Task: estimate the ML-r²SCAN+U result for Ca2LuMoO6 in C2/c.
Answer: electron effective mass mn* (density of states) 2.0 m_0

Task: estimate the ML-r²SCAN+U+rVV10 result for (OH4)2CuF5 in Pnma.
Answer: electron effective mass mn* (density of states) 13 m_0